Estimated by a model fitted to DFT

According to ML-predicted r2SCAN+rVV10, the cubic iridium(111)/hexagonal nickel antimonide (10-11) interface has a W_sep of 3.18 J m-2.
At the ML-predicted r2SCAN+rVV10 level, the cubic lanthanum tristannide (111)/hexagonal technetium(0001) interface shows a W_sep of 2.87 J m-2.
According to ML-predicted r2SCAN+rVV10, the orthorhombic scandium monogermanide (001)/rhombohedral PdCoO2(0001) interface has a W_sep of 4.37 J m-2.
At the ML-predicted r2SCAN+rVV10 level, I4/mmm WSi2(101) on P21212 As2SO6(001) (remark: this method failed a lab check: work of separation) shows a W_sep of 0.52 J m-2.